Ca₆PdGe₂(11-20) surface [P-62m, hexagonal]
functional: an ML model of the study of adsorption in HSE06 (starting from r2SCAN's structures)
ΔE_ads(OH) at the HSE06 level: -2.4 eV

Ti₁₃Al₁₅In₂Fe₁₈Ni₈(10-1) surface [P2₁, monoclinic]
functional: an ML model of the study of adsorption in HSE06+D4 (starting from r2SCAN's structures)
HSE06-D4 Ead of H: -1.1 eV